ML-r²SCAN+rVV10 predicts that amorphous germanium-arsenic-tellurium-sulfur (47 at.% Ge, 25 at.% As, 4 at.% Te and 24 at.% S) (remark: a learned potential made the glass) has a Young's modulus of 43.9 GPa. ML-r²SCAN+rVV10 gives amorphous Si$_{30.6}$Na$_{5.4}$O$_{64}$ (remark: a learned potential made the glass) a Young's modulus of 62 GPa. ML-r²SCAN+rVV10 gives amorphous Sn$_{13.3}$Al$_{11.2}$W$_{6.5}$Zn$_{3.1}$O$_{65.9}$ (remark: a learned potential made the glass) a Young's modulus of 109 GPa. ML-r²SCAN+rVV10 predicts that amorphous N45Ti28Bi27 oxide (remark: a learned potential made the glass) has a Young's modulus of 53 GPa. ML-r²SCAN+rVV10 predicts that amorphous Ge55As12S33 (remark: a learned potential made the glass) has a Young's modulus of 48.6 GPa. ML-r²SCAN+rVV10 gives amorphous Sr62H25N4O9 at 2.322 g/cm³ (remark: a learned potential made the glass) a Young's modulus of 36.6 GPa. ML-r²SCAN+rVV10 predicts that amorphous Nb75Si13S12 oxide (remark: a learned potential made the glass) has a Young's modulus of 59 GPa. ML-r²SCAN+rVV10 gives amorphous arsenic-antimony-tellurium-selenium (24 at.% As, 24 at.% Sb, 27 at.% Te and 25 at.% Se) (remark: a learned potential made the glass) a Young's modulus of 19.7 GPa. ML-r²SCAN+rVV10 predicts that amorphous Al$_{17.9}$La$_{16}$Zr$_{5.1}$O$_{61}$ (remark: a learned potential made the glass) has a Young's modulus of 101 GPa. ML-r²SCAN+rVV10 predicts that amorphous Ta80W20 oxide (remark: a learned potential made the glass) has a Young's modulus of 75 GPa. ML-r²SCAN+rVV10 predicts that amorphous arsenic-tellurium-selenium (14 at.% As, 52 at.% Te and 34 at.% Se) (remark: a learned potential made the glass) has a Young's modulus of 17.2 GPa. ML-r²SCAN+rVV10 predicts that amorphous arsenic-tellurium (5 at.% As and 95 at.% Te) (remark: a learned potential made the glass) has a Young's modulus of 18.9 GPa. ML-r²SCAN+rVV10 gives amorphous Si$_{16.1}$Zr$_{13.4}$P$_{3.3}$O$_{67.2}$ (remark: a learned potential made the glass) a Young's modulus of 77 GPa. ML-r²SCAN+rVV10 gives amorphous silicon-carbon-oxygen-hydrogen (16 at.% Si, 65 at.% C, 8 at.% O and 11 at.% H, 2.920 g/cm3) (remark: a learned potential made the glass) a Young's modulus of 342 GPa. ML-r²SCAN+rVV10 predicts that amorphous silicon-antimony-tellurium-selenium (32 at.% Si, 23 at.% Sb, 14 at.% Te and 31 at.% Se) (remark: a learned potential made the glass) has a Young's modulus of 24.6 GPa. ML-r²SCAN+rVV10 gives amorphous antimony-phosphorus-tellurium (55 at.% Sb, 10 at.% P and 35 at.% Te) (remark: a learned potential made the glass) a Young's modulus of 25.9 GPa.